In place of calculations or measurements, all entries below give a machine-learned model's estimate of what the named method would yield. Some random noise has been added.

Within ML-r2SCAN+rVV10, the separation energy per unit area (after relaxation, impurity kept on the side that minimizes the energy) for the Sb(0001)/B-ended ZrB2(0001) (aluminium diboride structure) interface after the addition of Mg impurities at 6.7e14 cm⁻² (remark: this method has passed no lab check, and failed one on pairs that react) comes to about 2.1 J/m2.
Evaluating the binding energy (cost of moving the two defects far apart, all species neutral) for the 1NN complex of a single H interstitial with P on the N sublattice in wurtzite GaN with ML-HSE06 gives 0.72 eV.
The table lists the ML-r2SCAN segregation energy per atom (most stable interface position minus a position inside the semiconductor) for WGe2 on Ge(111) with an extra Na atom between lattice sites at the interface (remark: an idealized interface) as about -0.90 eV.
Next is Re on the Mo sublattice immediately neighbouring a vacancy left by a missing S atom in monolayer MoS2, where ML-HSE06 puts the defect binding energy (pair and separate parts all uncharged, positive means bound) at about 1.37 eV.
Using ML-HSE06, we find that the pairwise binding energy for SiGe, ordered as zinc blende (the real alloy is random) with Ru occupying one Si site sitting right next to substitutional Cd on the Ge site (remark: all defects neutral) is 0.40 eV.
The pair dissociation energy (energy needed to split the neutral pair into isolated neutral defects) for an extra vanadium atom between lattice sites immediately neighbouring interstitial vanadium in SiGe (F-43m), according to ML-HSE06, is about 1.23 eV.
With the ML-HSE06 functional, the binding energy (drop in energy from two distant neutral defects to one neutral pair) for one O atom in an interstitial position immediately neighbouring S at a site normally held by N in AlN works out to 2.9 eV.
For a system consisting of the Ir(111)-on-A-type sesquioxide-type La2O3(0001) interface carrying O at 11.2 atoms per nm² (remark: not checked against measurements), the ML-r2SCAN relaxed interfacial work of separation is about 0.97 J/m2.
Evaluating the pair dissociation energy (energy needed to split the neutral pair into isolated neutral defects) for the In_Si substitutional defect immediately neighbouring the S interstitial in silicon with ML-HSE06 gives about 0.71 eV.
With exchange and correlation described by ML-r2SCAN, the work of separation (relaxed, with the impurity staying on whichever surface gives the lower energy) for a film of Ru(0001) on Y2SiO5(-111) (X2 oxyorthosilicate structure) with 2.6 atoms/nm² of Mn at the interface (remark: not checked against measurements) is 1.2 J/m2.
For reference, the ML-r2SCAN interfacial segregation energy (energy at the preferred interface site, taking the semiconductor interior as zero) for C on a host lattice site located at the Si(001)/amorphous Sc0.9Al0.1O1.5 boundary (remark: an idealized interface; a learned potential made the glass) is -1.31 eV.
In the case of the P_Ge substitutional defect paired with Hf occupying one Ge site at nearest-neighbour distance in germanium, the neutral-state binding energy from ML-HSE06 is 1.3 eV.
Question: For interstitial vanadium immediately neighbouring Hf occupying one Ge site in germanium, what is the pair stabilization energy (energy saved by combining two neutral defects into a neutral complex) in ML-HSE06? Answer: about 1.60 eV.
According to ML-r2SCAN+rVV10, the relaxed separation work (lower of the values for leaving the impurity on the film or on the substrate) for the Sn(100)/W2C(111) (ζ-Fe2N structure) interface after the addition of B at a coverage of 0.80 ML (remark: this method has passed no lab check, and failed one on pairs that react) equals 1.2 J/m².
For SiGe (F-43m) with one Au atom in place of a host Ge atom sitting right next to Zr substituting for Si, ML-HSE06 gives the neutral binding energy (referenced to the two isolated neutral defects, positive if pairing is favoured) as about 0.94 eV.
Estimated neutral-pair binding energy (positive when the pair is more stable than its separate neutral parts) for one P atom in place of a host O atom with one Sb atom in place of a host Zr atom as its nearest neighbour in zircon, ZrSiO4 (ML-HSE06): 4.6 eV.
For a system consisting of Mo on a host lattice site in the first coordination shell of a single Nb atom replacing Si in silicon, the ML-HSE06 neutral binding energy (referenced to the two isolated neutral defects, positive if pairing is favoured) is 3.0 eV.
